Estimates for ideal, clean interfaces

orthorhombic Hf3AlN(010)/monoclinic CuAl(11-2) by ML-estimated r2SCAN+rVV10 => separation work 3.92 J/m2
trigonal NiTe2(0001)/trigonal TiTe2(0001) by ML-estimated r2SCAN+rVV10 => separation work 0.42 J/m2